Estimated by a model fitted to DFT

Task: estimate the ML-predicted r2SCAN+rVV10 result for Pnma PtSi(101) on P63/mmc Mg(0001).
Answer: work of separation 2.5 J/m²

Task: estimate the ML-predicted r2SCAN+rVV10 result for a Ca(001)/YSi(010) (CrB type) stack (remark: this method has passed no lab check, and failed one on pairs that react).
Answer: work of separation 1.2 J/m²

Q: What does ML-predicted r2SCAN+rVV10 give for α-Ti3AlC2(0001) on top of orthorhombic Sr2Si(100) (remark: this method failed a lab check: work of separation)?
A: The work of separation is 1.8 J/m².

Q: What does ML-predicted r2SCAN+rVV10 give for tetragonal FeNi(001) on top of CsCl-type NdCd(100)?
A: The work of separation is 3.4 J/m².

Q: What does ML-predicted r2SCAN+rVV10 give for fcc Pd(110) on top of α-SrTa2O6(100) (remark: this method failed a lab check: work of separation)?
A: The work of separation is 1.2 J/m².

Task: estimate the ML-predicted r2SCAN+rVV10 result for Im-3m Cr(100) on P63/mmc MoSe2(0001) (remark: this method failed a lab check: work of separation).
Answer: work of separation 1.2 J/m²

Task: estimate the ML-predicted r2SCAN+rVV10 result for C49 ZrSi2(021) on top of hcp Er(10-10).
Answer: work of separation 3.2 J/m²

Task: estimate the ML-predicted r2SCAN+rVV10 result for P6/mmm LaCu2(10-10) on R-3m Ca2PI(0001) (remark: this method failed a lab check: work of separation).
Answer: work of separation 0.7 J/m²

Task: estimate the ML-predicted r2SCAN+rVV10 result for cubic MgAu(100) on top of cubic RhSi(110).
Answer: work of separation 2.5 J/m²

Q: What does ML-predicted r2SCAN+rVV10 give for hexagonal Hf(0001) on top of cubic InP(111)A (remark: this method failed a lab check: work of separation)?
A: The work of separation is 2.9 J/m².

Q: What does ML-predicted r2SCAN+rVV10 give for Cu3Au(111) on Sn-ended Ti2SnC(0001) (211 MAX structure) (remark: this method has passed no lab check, and failed one on pairs that react)?
A: The work of separation is 2.4 J/m².

Q: What does ML-predicted r2SCAN+rVV10 give for anti-ThCr2Si2-type Gd2BiO2(001) on top of δ-NbN(100)?
A: The work of separation is 2 J/m².

Task: estimate the ML-predicted r2SCAN+rVV10 result for hexagonal PdTe(0001) on top of bcc Ta(110).
Answer: work of separation 3.6 J/m²

Q: What does ML-predicted r2SCAN+rVV10 give for cubic ScPd3(110) on top of hexagonal Tm(10-10)?
A: The work of separation is 4 J/m².

Task: estimate the ML-predicted r2SCAN+rVV10 result for Cmcm ZrSi2(010) on Fm-3m MgS(100) (remark: this method failed a lab check: work of separation).
Answer: work of separation 1.7 J/m²

Task: estimate the ML-predicted r2SCAN+rVV10 result for a Pt(111)/Cu2O(111) (cuprite type) stack (remark: this method failed a lab check: a work of adhesion's change between two substrates).
Answer: work of separation 2.3 J/m²